Output of a DFT surrogate for known or invented materials (not simulated directly)

Pt5CuAg2 in I4/mmm, tetragonal | ML-r2SCAN | shear modulus μ 62 GPa